ML-RPBE gives the (0 0 1) surface plane of TiIr3O8 (space group No. 71) a RPBE-calculated hydrogen adsorption energy ΔE_H* of -1.04 eV. ML-r2SCAN+U+rVV10 and HSE06 predicts that Sn2Te3O8 (space group No. 63) has a high-frequency dielectric constant of 4.52. ML-r²SCAN predicts that a-SiO2 with a CrPt overlayer (remark: a learned potential made the glass; this method failed a lab check) has a Φm,eff of 4.50 eV. ML-r²SCAN predicts that Na4Pd4Sn12P7 (space group P-43n) has a bulk elastic modulus of 61 GPa. ML-HSE06 with spin-orbit coupling where it matters, over all directions gives MgYGaO4 (space group No. 10) an electron effective mass of 0.41 mₑ. ML-r²SCAN predicts that the (0 1 0) surface plane of Cs12Hg12GaBi11Se36 (space group No. 8) has a surface energy γ of 0.23 J m⁻². ML-r²SCAN predicts that the (1 0 0) surface plane of Cd2Sn2SbP3 (space group No. 5) has a surface energy γ of 0.61 J m⁻². ML-r2SCAN+rVV10 gives amorphous Y0.65Ta0.24La0.11O1.74 (remark: a learned potential made the glass) an energy of formation from the elements of -3.67 eV atom⁻¹. ML-r2SCAN+D3 gives amorphous Se0.76Si0.14Ge0.1 (remark: a learned potential made the glass) a form. energy of -0.21 eV atom⁻¹. ML-r2SCAN with HSE06 band edges predicts that magnesium substituting for thallium (Mg_{Tl}) in CsTlTiO3 (space group No. 63) (at the defect's most favorable μ limit) (remark: further charges may be stable) has an E_form (EF at midgap) of 1.11 eV. ML-r²SCAN predicts that LaNd2Zn3As3O3 (space group No. 166) has a shear modulus μ of 48.3 GPa. ML-r2SCAN+U predicts that Pa2Ta6O19 (space group No. 63) has an electron effective mass of 2.70 mₑ. ML-r²SCAN predicts that amorphous Te5Se95 (remark: a learned potential made the glass) has an εs of 9.2. ML-r2SCAN+rVV10 predicts that Li3NdOTeSe (space group No. 129) has an electron effective mass of 0.54 mₑ. ML-r²SCAN gives Tb2Co2In (space group No. 71) (remark: 4f levels left out) a predicted electronic band gap of 0.00 eV. ML-r²SCAN gives HfO(SeO4) (space group No. 15) a valence-band hole effective mass of 2.70 mₑ. ML-r2SCAN with HSE06 band edges predicts that YCu5 on GaAs(001) (remark: this method failed a lab check) has an n-type SBH of 0.36 eV. ML-r2SCAN and r2SCAN+rVV10 predicts that Ge2TeS (space group P1) has a high-frequency dielectric constant of 15.6. ML-r2SCAN+rVV10 gives cubic BaSe(100) covered by cubic YAg(110) (remark: this method failed a lab check) an interfacial work of separation of 0.80 J m⁻². ML-r²SCAN predicts that Ca3AlCNCl2 (space group No. 62) (300 K) has a lattice thermal conductivity κ_pure of isotopically pure material of 3.6 W/m-K. ML-r²SCAN predicts that the (0001) surface plane of Cs2Ir3 (space group No. 166) has a surface energy γ of 0.08 J m⁻². ML-r2SCAN+rVV10 gives amorphous Hf52Ga48 oxide (remark: a learned potential made the glass) a mass density ρm of 7.61 g/cm^3. ML-r2SCANh predicts that CaPrGaTiO6 (space group No. 216) (remark: without LO-TO splitting) has a maximum zone-center phonon frequency (no LO-TO splitting) of 814 cm-1. ML-RPBE gives the (10-12) surface of AcPdSi (space group P63/mmc) an E_ads of CO (RPBE) of -0.94 eV.